Note: every value here is a machine-learned estimate of the named method's result; none was calculated or measured. Some random noise has been added.

In this work, the interfacial segregation energy (energy at the preferred interface site, taking the semiconductor interior as zero) for an extra Au atom between lattice sites where Nb3Pt meets Si(110) (remark: an idealized interface) at the surrogate r2SCAN level is -2.60 eV.
The entry for an interface between PtGe2 (CaCl2 type) and Ge(001) containing Te at a site normally held by Ge (remark: an idealized interface) records the surrogate r2SCAN segregation energy (dopant energy at the best interface site minus that inside the semiconductor) as about -2.58 eV.
Entry for the first-neighbour pair formed by In occupying one Si site and one Sc atom in an interstitial position in 4H-SiC (remark: all defects neutral): surrogate HSE06 pair binding energy = 3.21 eV.
Estimated binding energy (separated minus paired, all defects neutral) for the 1NN complex of As substituting for Zn with the Mo-on-Zn substitution in ZnS (surrogate HSE06): 2.38 eV.
Property: solute segregation energy (energy with the dopant at its preferred interface site less that with it in the semiconductor); system: a single H interstitial at the interface between Nb3In and Si(111) (remark: an idealized interface); surrogate r2SCAN value: -1.7 eV.
Here the trap binding energy (last interstitial only, all species neutral, positive if trapped) for an interstitial Ru atom attached to the vacancy-dopant cluster Be3V in Si (Fd-3m) is given by surrogate HSE06 as 2.33 eV.
When a single O interstitial at an interface site in the MoAl5/Si(111) stack (remark: an idealized interface) is treated with surrogate r2SCAN, the segregation energy per atom (most stable interface position minus a position inside the semiconductor) is about -2.3 eV.
Method: surrogate r2SCAN; property: energy of segregation (dopant at the optimal interface site minus dopant in the semiconductor); structure: a single Be atom replacing Si at the interface that Si(110) forms with Pt2Sn3 (relaxed from COD 1522860) (remark: an idealized interface); value: -1.6 eV.
The surrogate HSE06 functional places the pair binding strength (energy by which the neutral pair lies below its separate neutral constituents) for an empty Ge lattice site in SiGe (F-43m) after capturing a single Pt interstitial at 4.00 eV.
According to surrogate r2SCAN+rVV10, the film-substrate work of separation (including relaxation, with the impurity remaining on the surface where it is more stable) for Sn(100) deposited over 11.3 atoms of Ti per square nanometre on tetragonal zirconia-type ZrO2(001) (remark: this method failed a lab check: a work of adhesion's change between two substrates) equals 2.5 J/m2.
For substitutional N on the P site in the first coordination shell of an interstitial W atom in GaP (F-43m) (remark: all defects neutral), the defect-defect binding energy at the surrogate HSE06 level of theory is 0.9 eV.
Surrogate HSE06 pairing energy (isolated neutral defects minus neutral pair, positive if bound) for the 1NN complex of N substituting for O with Mg on the Y sublattice in Y2O3: about 0.4 eV.
Applied to the nearest-neighbour pair of a single Fe interstitial and a single Be atom replacing Si in SiGe, ordered as zinc blende (the real alloy is random), surrogate HSE06 gives the neutral binding energy (referenced to the two isolated neutral defects, positive if pairing is favoured) as 2.0 eV.
The surrogate r2SCAN+rVV10 prediction for the relaxed adhesion energy (work per area to split the interface, minimized over which surface keeps the impurity) of a film of W(110) on LaAlO3(11-20) (rhombohedral perovskite structure) with C at an areal density of 7.4 nm^-2 at the interface (remark: this method failed a lab check: a work of adhesion's change between two substrates) is 1.50 J/m2.
The entry for the defect formed when the W monovacancy captures an extra Ta atom on the monolayer in monolayer WS2 records the surrogate HSE06 neutral-pair binding energy as 7.20 eV.
Surrogate r2SCAN best-site segregation energy (interface minus semiconductor interior) for an extra Mn atom between lattice sites at the plane of contact between ScPt3 (relaxed from COD 1523300) and Si(111) (remark: an idealized interface): about -1.7 eV.
